Surrogate-model predictions

Formula & Method & Remark & Work of separation [J m-2] \\
\hline
P6/mmm NbAu$_2$(10-10) grown on P6$_3$/mmc hafnium(0001) & surrogate r2SCAN+rVV10 & - & 4.99 \\
Fm-3m BaSe(100) on P42/mnm MgSb2O6(001) & surrogate r2SCAN+rVV10 & - & 1.82 \\
Fdd2 platinum tetrafluoride (100) grown on R-3m barium orthovanadate (0001) & surrogate r2SCAN+rVV10 & - & 0.83 \\
Pm-3m TbMg(110) grown on Fd-3m LuRh$_2$(100) & surrogate r2SCAN+rVV10 & - & 3.22 \\
P3$_1$21 barium zincate (10-10) grown on Pnma Ca$_3$SiO(110) & surrogate r2SCAN+rVV10 & - & 1.56 \\
P6422 TaSi2(10-11) on R-3c Cr2O3(01-12) & surrogate r2SCAN+rVV10 & this method failed a lab check: work of separation & 2.15 \\
Fm-3m zirconia(110) grown on Fm-3m strontium oxide (100) & surrogate r2SCAN+rVV10 & - & 0.83 \\
P6$_3$/mmc AuSn(0001) grown on P-3m1 magnesium chloride (0001) & surrogate r2SCAN+rVV10 & this method failed a lab check: work of separation & 0.17 \\
I4/mmm titanium trialuminide (001) grown on Pm-3m VIr$_3$(100) & surrogate r2SCAN+rVV10 & - & 6.49 \\
AgMg(110)/strontium stannate (001) & surrogate r2SCAN+rVV10 & this method failed a lab check: a work of adhesion's change between two substrates & 2.02 \\
P4/mmm TiAl(001) on I41/amd YSi2(001) & surrogate r2SCAN+rVV10 & - & 5.02 \\
R-3m yttrium oxyfluoride (0001) grown on C2/c bismuth tetratitanate (201) & surrogate r2SCAN+rVV10 & - & 0.76 \\
ruthenium(0001)/nickel germanide (011) & surrogate r2SCAN+rVV10 & this method has passed no lab check, and failed one on pairs that react & 3.21 \\
Fm-3m K$_2$Pt(111) grown on P6$_3$/mmc gallium(II) sulfide (0001) & surrogate r2SCAN+rVV10 & - & 0.28 \\
Fm-3m Au(110) on C2/m Ni3Sn4(100) & surrogate r2SCAN+rVV10 & - & 2.68 \\
F-43m gallium arsenide (110) grown on I4$_1$/amd Mg$_2$NF(001) & surrogate r2SCAN+rVV10 & - & 0.5 \\
I4$_1$/a barium molybdate (001) grown on P6$_3$/mmc InGaO$_3$(0001) & surrogate r2SCAN+rVV10 & - & 0.66 \\
I4/mmm indium(101) grown on Cmce phosphorus(010) & surrogate r2SCAN+rVV10 & this method failed a lab check: work of separation & 0.54 \\
I4/mmm tungsten disilicide (110) grown on Pbam Ru$_5$Si$_3$(110) & surrogate r2SCAN+rVV10 & - & 4.79 \\
Fm-3m Co$_2$MnSi(111) grown on P6$_3$/mmc potassium antimonide (0001) & surrogate r2SCAN+rVV10 & this method failed a lab check: work of separation & 0.98 \\
R-3 Mo$_3$Te$_4$(10-11) grown on Pnnm copper diselenide (010) & surrogate r2SCAN+rVV10 & - & 0.43 \\
Pnma lanthanum ferrite (110) grown on C2/c SrGa$_4$O$_7$(100) & surrogate r2SCAN+rVV10 & - & 2.2 \\
Pt$_3$Sn(111)/C54-structured titanium disilicide (001) & surrogate r2SCAN+rVV10 & this method has passed no lab check, and failed one on pairs that react & 3.69 \\
P4/nmm bismuth oxychloride (001) grown on Fd-3m magnesium aluminate (100) & surrogate r2SCAN+rVV10 & - & 1.08 \\
Pnma BaCu$_2$S$_2$(100) grown on I-42d silver gallium sulfide (110) & surrogate r2SCAN+rVV10 & - & 1.09 \\
Pm-3m Fe4N(100) on Pm-3m LaSn3(100) & surrogate r2SCAN+rVV10 & - & 3.08 \\
Ima2 dicalcium aluminate (010) grown on R-3c gallium oxide (01-12) & surrogate r2SCAN+rVV10 & - & 2.02 \\
Pm-3m cobalt aluminide (100) grown on P4/nmm zirconium monosulfide (001) & surrogate r2SCAN+rVV10 & - & 3.06 \\
Cmcm zirconium digermanide (001) grown on Im-3m molybdenum(110) & surrogate r2SCAN+rVV10 & - & 3.73 \\
R-3m bismuth(0001) grown on Pmn2$_1$ Cu$_2$CdSiSe$_4$(010) & surrogate r2SCAN+rVV10 & this method failed a lab check: work of separation & 0.33 \\
P-6m2 tantalum nitride (10-11) grown on F-43m cadmium sulfide (110) & surrogate r2SCAN+rVV10 & this method failed a lab check: work of separation & 2.46 \\
Ag(001) on NbO(110) (niobium monoxide structure) & surrogate r2SCAN+rVV10 & this method has passed no lab check, and failed one on pairs that react & 2.04 \\